Predictions of a model fitted to DFT for materials that may not exist (not simulated directly):

We ran ML-r²SCAN on monoclinic La3Zn2Ga4 (C2/m) and found that its plasma frequency is 2.77 eV. When Ta5Al6V10Mo3 (I4/mmm) is calculated with ML-r²SCAN, the plasma frequency is 2.26 eV. We ran ML-r²SCAN on Ce2FePdN (P4/mmm) and found that its plasma frequency is 2.70 eV. When trigonal Sc3RuIr2 (P-3m1) is calculated with ML-r²SCAN, the plasma frequency is 5.96 eV. We ran ML-r²SCAN on rhombohedral Y3Pt8Au (R3m) and found that its plasma frequency is 3.80 eV. We ran ML-r²SCAN on TaAs (Cmcm) and found that its plasma frequency is 3.11 eV. When hexagonal GdIrGa (P-62m) is calculated with ML-r²SCAN, the plasma frequency is 3.04 eV. We ran an ML model of the bands' velocities (r²SCAN, with PBEsol's spin-orbit correction) on rhombohedral Ba2Am14Pd7O26 (R3m) and found that its ħω_p (r²SCAN) is 0.62 eV.